Formula	Symmetry	Method	Result
As4CuH10IN2	#12	ML-r2SCAN+rVV10 shifted to the HSE06 gap	energy at which direct absorption first reaches 1 per micrometre 2.94 eV
Fe2Mn3RhSb3	#38	ML-r²SCAN	stiffness coefficient c44 35.3 GPa
Al0.9375Ga0.0625Sb/Zn0.3125Cd0.6875Se on Al0.9375Ga0.0625Sb(001)	-	ML-HSE06+SOC	estimated bandgap of the first layer 1.52 eV
Ag4Pd3	#127	ML-r²SCAN	ε2 at 3 eV excluding the intraband (Drude) term 9.4
Ca3O10Sc4Zn	#29	ML-r²SCAN	maximum d33 over all directions 1.6 pC/N
B2GaLa2Mn2Pd2Sn	#99	ML-r²SCAN	intensity reflection coefficient at 550 nm 49.4 %
C8FeNb4Sc3	#166	ML-r²SCAN	ρ × λ (best axis) 23.5 ×10⁻¹⁶ Ω m²
Cu5Ir5NbTi7	#71	ML-r²SCAN	intensity reflection coefficient at 550 nm 54.8 %
Au2Ca8Pt3	#2	ML-r²SCAN	intensity reflection coefficient at 633 nm 64.4 %
Al2Li2Pt	#166	ML-r²SCAN	stiffness coefficient c13 30 GPa
ScTe2W	#14	ML-r2SCAN+rVV10	Im(ε) at 633 nm 10.9
Cl3FH2Rb2	#42	ML-r²SCAN	vibrational contribution to the free energy at 100 K 68.2 meV/atom
Li5O5U	#12	ML-r²SCAN	average phonon frequency ⟨ω⟩ 359 cm⁻¹
BeBr4Cu	#2	ML-r2SCAN+U	ΔE to next VB (same spin) 0.013 eV
Ca2MgO6U	#225	ML-r²SCAN	total integrated IR intensity 7986 km/mol
Ca4CeCsSe3Te3	#164	ML-r2SCAN+rVV10	ρ 4.45 g/cc